Machine-learning estimates, not calculations

K on Hf's site next to interstitial C in baddeleyite-type HfO2 was studied in estimated HSE06 (remark: shallow levels aren't counted), where its ε(+1/-1) referenced to the valence band edge equals 3.49 eV.
A Cr interstitial next to interstitial Ni in silicon was studied in surrogate HSE06, where its energy released by the reaction Cr_i(+1) + Ni_i(0) → Cr_i–Ni_i(+1) equals 0.22 eV.
The Ca_Ga substitutional defect with a single C atom replacing N as its nearest neighbour in wurtzite GaN was studied in ML-HSE06, where its binding energy with pair and constituents neutral equals 0.76 eV.
Within estimated HSE06, interstitial Re atoms [+1] in zinc-blende ZnSe is found to have an activation energy for migration of 1.07 eV.
Within surrogate HSE06, I on the O sublattice next to the Cl-on-O substitution in α-Al2O3 (R-3c) is found to have an association energy for Cl_O(+1) + I_O(+1) → Cl_O–I_O(+2) of 0.18 eV.
Be migration by the vacancy mechanism in C (Fd-3m) (diamond-cubic, on C's site, paired with a vacancy of C, charge +2) was studied in ML-predicted r2SCAN, where its migration barrier equals 4.89 eV.
Within ML-HSE06, an extra C atom between lattice sites adjacent to the Cl_O substitutional defect in monoclinic Ga2O3 is found to have a binding energy (positive if they attract) (Cl_O(+1) + C_i(+2) → Cl_O–C_i(+3)) of -1 eV.
Within ML-predicted HSE06, Cl on C's site next to Cl on C's site in 4H-SiC (P63mc) (remark: shallow levels aren't counted) is found to have a +6/+4 level, VBM-referenced of 0.6 eV.